Surrogate-model predictions for known or invented materials.

ML-r2SCAN with HSE06 band edges run on Mo2B/CdZnTe2(001) (remark: this method failed a lab check) finished: barrier height Φ_Bn = 0.86 eV